Calculated results with some random noise added

## monoclinic hafnium oxide, H–N defect pair (H_i–N_O)
approximate HSE06 hybrid DFT results
remark: the host may rearrange around N_O–H_i(+5); N_O–H_i(+5) may not be converged
association energy for N_O^{4+} + H_i^{+} ⇌ (N_O-H_i)^{5+} (positive = bound): -0.39 eV